Estimates, from a fitted model

Columns: ML-estimated unit-cell parameter c [ångströms]; ML-estimated highest phonon frequency [cm⁻¹]
PrAgGe (P63mc) | 6.61 202
magnesium hexafluorostannate (MgSnF6) (R-3) | 14.21 626
La0.8Eu0.2Zn0.6Sb2 (P4/nmm) | 10.59 191
CeAlSi0.86Ge0.14 (I41md) | 15.63 432
Ta0.44Nb0.56Se2 (P63/mmc) | 16.00 294
Nd3AlNiTe7 (P63) | 6.33 283
Cs0.024InCu0.55Ag0.376Te2 (I-42d) | 13.76 181
FeWCl6 (R3) | 17.36 381
DyIn2Pd (I4mm) | 6.02 193
La2RhBr2 (P-3m1) | 12.17 213
KSn0.95Fe0.05Sb (P63mc) | 13.36 197
Ti4GeC3 MAX phase | 17.65 697
Pr3MnAs5 (P63/mcm) | 6.70 241
Hf2BSb3 (P-4m2) | 7.97 400
Pr3OsBi5 (P63/mcm) | 5.79 164
Na2CuFeO4 (R-3m) | 15.14 624
YHSe (P-6m2) | 4.952 880
Cs3MgBr5 (I4/mcm) | 13.27 226
Lu3S4ClO12 (P63) | 7.05 1104
Mg2P0.72Rh0.25Ir4.75B2 (P4/mbm) | 3.000 636
DyFe3Sb4S12 (R32) | 13.83 369
BaH30Ge2Se2S18 (R-3) | 9.21 2275
Ba5Ru2Br2O9 (P63/mmc) | 14.03 753
RuIn2.9P0.1 (P42/mnm) | 7.48 275
CeHSe (P4/nmm) | 7.45 726
YGe4Rh6 (P-6m2) | 3.704 311
Ta0.08Y0.92Co3B2 (P6/mmm) | 3.126 618
Tb2H2C (P-3m1) | 6.33 1195
Ce2MgSn2 (P4/mbm) | 4.787 218
Nd2Sc6Rh (P-62m) | 6.34 228
Ca0.9K0.1S2 (I4/mmm) | 10.87 478
Sc8Ni8SI (P4) | 7.49 351